In₀.₆₈₇₅Ga₀.₃₁₂₅P₀.₉₃₇₅Sb₀.₀₆₂₅/In₀.₂₅Al₀.₄₃₇₅Ga₀.₃₁₂₅As₀.₂₅P₀.₃₁₂₅Sb₀.₄₃₇₅ interface on InP(110) | ML-HSE06 with spin–orbit coupling (remark: this method failed a lab check) | barrier height for holes going from In₀.₆₈₇₅Ga₀.₃₁₂₅P₀.₉₃₇₅Sb₀.₀₆₂₅ to In₀.₂₅Al₀.₄₃₇₅Ga₀.₃₁₂₅As₀.₂₅P₀.₃₁₂₅Sb₀.₄₃₇₅: -0.3 eV
tetragonal PtMnSn in I4mm | ML-DFT-r2SCAN | incompressibility: 116 GPa